Machine-learning estimates, not calculations

compound & theory & remark & ideal work of separation [J m⁻²] \\
\hline
P$\bar{3}$m1 silicon ditelluride (0001)/P6$_3$/mmc osmium (0001) & ML-predicted r²SCAN+rVV10 & - & 2.09 \\
Pm$\bar{3}$m YbIn (110)/P6$_3$/mmc vanadium aluminum carbide (0001) & ML-predicted r²SCAN+rVV10 & - & 3.08 \\
P6/mmm BaAg$_5$ (10$\bar{1}$0)/Pbcn aluminum tantalate (010) & ML-predicted r²SCAN+rVV10 & this method failed a lab check: work of separation & 1.18 \\
Cmcm CaTi2O4(010) on Pna21 ZnSiN2(100) & ML-predicted r²SCAN+rVV10 & this method failed a lab check: work of separation & 2.45 \\